These calculated values have been blurred a little, so none is exact

approximate HSE06 gives the first-neighbour pair formed by a vacant Si site and a vacant C site in beta-SiC (remark: v_Si can rearrange into a lower defect) a binding energy (positive if they attract) (between neutral defects) of 4.37 eV.
approximate HSE06 predicts that Al substituting for Si directly beside Y at a site normally held by Hf in hafnon, HfSiO4 has a binding energy of the complex formed via Al_Si(0) + Y_Hf(-1) → Al_Si–Y_Hf(-1) of 0.07 eV.
approximate HSE06 gives F replacing an O atom paired with substitutional Si on the Al sublattice in rhombohedral perovskite LaAlO3 a binding energy evaluated at the valence band's top of -0.22 eV.
approximate HSE06 predicts that a complex of a N atom occupying an O site and Sc substituting for Hf in HfO2 (Pca21) has a binding energy (positive if they attract) (N_O(-1) + Sc_Hf(-1) → N_O–Sc_Hf(-2)) of -0.28 eV.
approximate HSE06 predicts that a nearest-neighbor pair of titanium replacing a molybdenum atom and oxygen replacing a sulfur atom in bulk 2H-MoS2 has a binding energy of the 0 complex of 0.56 eV.
approximate HSE06 predicts that Al on Zn's site next to Cl on Se's site in zinc-blende ZnSe (F-43m) (remark: the host may rearrange around Al_Zn–Cl_Se(0)) has a binding energy, neutral complex from neutral partners of 0.59 eV.
approximate HSE06 predicts that a Be atom occupying a Ga site next to Cu in place of one Ga atom in zinc-blende GaAs has a charge-conserving binding energy for Be_Ga(-1) + Cu_Ga(-2) → Be_Ga–Cu_Ga(-3) of -0.21 eV.
approximate HSE06 gives a single As atom replacing Ge in the first coordination shell of a vacant O site in rutile GeO2 (P42/mnm) a binding energy of the neutral pair of 1.5 eV.
approximate HSE06 predicts that Ge on Y's site next to Si on Y's site in C-type Y2O3 has a complex binding energy, Ge_Y(+1) + Si_Y(+1) → Ge_Y–Si_Y(+2) of 0.7 eV.
approximate HSE06 gives interstitial K beside a S atom occupying an O site in α-quartz SiO2 (remark: the host may rearrange around S_O–K_i(0)) a binding energy (positive if they attract) (between neutral defects) of 0.35 eV.
approximate HSE06 predicts that C on O's site next to Ge on In's site in bixbyite In2O3 (Ia-3) (remark: the host may rearrange around C_O–Ge_In(+7); C_O–Ge_In(+7) may not be converged; C_O(+6) may not be converged) has a binding energy at E_F = the host's own trapped hole's level of -1.48 eV.
approximate HSE06 predicts that the nearest-neighbour configuration of a vacancy on the B sublattice and Si at a site normally held by B in cubic BN (remark: v_B(-3) may not be converged) has a fixed-charge binding energy for Si_B(+1) + v_B(-3) → Si_B–v_B(-2) of 2.68 eV.
approximate HSE06 gives Ge on La's site next to Ge on La's site in A-La2O3 a binding energy (positive if they attract) (Ge_La(-1) + Ge_La(-1) → Ge_La–Ge_La(-2)) of 0.66 eV.
approximate HSE06 gives a nearest-neighbor pair of an O_i interstitial and a Sn_Ga substitution in InGaZnO4 (P2/m) (an ordered alloy) (remark: Sn_Ga–O_i(+1) is lower with its parts further apart) a binding energy for E_F pinned at the valence band's top of -1.15 eV.
approximate HSE06 gives a complex of Ca at a Zr site and Y on the Zr site in monoclinic ZrO2 a stabilization energy of the pair in Ca_Zr(-2) + Y_Zr(-1) → Ca_Zr–Y_Zr(-3) of -0.41 eV.
approximate HSE06 gives N on C's site next to P on C's site in C (Fd-3m) a binding energy evaluated at the valence band's top of -0.72 eV.